| formula | space group | case | method | remark | result |
|---|---|---|---|---|---|
| V6HgZnAl2C3 | P3m1 | - | ML-r2SCAN | - | ħω_p 2.94 eV |
| LaNi3 contact to c-BN (001) | - | - | ML-r2SCAN with HSE06 band edges | this method failed a lab check | n-type Schottky barrier 3.68 eV |
| Cu8Ge3 | R-3c | (01-12) surface | ML-r2SCAN | - | surface energy per unit area 1.05 J m-2 |
| Mg4In2O6(O2) | P21/c | - | ML-r2SCAN | - | static dielectric constant 12.9 |
| glassy Te64Se17Si14As5 | - | - | ML-r2SCAN+D3 | a learned potential made the glass | predicted band gap excluding tail states 1.14 eV |
| glassy Te59Se27Si14 | - | - | ML-r2SCAN+rVV10 | a learned potential made the glass | formation energy relative to the pure elements -0.05 eV atom⁻¹ |
| HfRu contact to InAs (110) | - | - | ML-r2SCAN with HSE06 band edges | this method failed a lab check | n-type Schottky barrier -0.49 eV |
| CaNi2 | Fd-3m | - | ML-r2SCAN, quasi-harmonic to first order | - | direction-averaged linear expansion coefficient αL(300 K) computed with the r2SCAN functional 14.7 10⁻⁶/K |
| rhombohedral BaTiO3 (11-20) covered by rhombohedral Al2O3 (01-12) | - | - | ML-r2SCAN+rVV10 with HSE06 band edges | - | ΔEv (Al2O3 relative to BaTiO3) -0.03 eV |
| Fe4Ge3In | P4/mmm | (110) surface plane | ML-r2SCAN | - | work function φ 4.44 eV |
| Nb (110)/Sb2TeSe2 (0001) stack, lattice match 2 | - | - | ML-r2SCAN+rVV10 with HSE06 band edges | this method failed a lab check | n-type Schottky barrier -0.13 eV |
| Ba2CoCu2N2 | Cmce | - | ML-r2SCAN | - | predicted band gap 0.00 eV |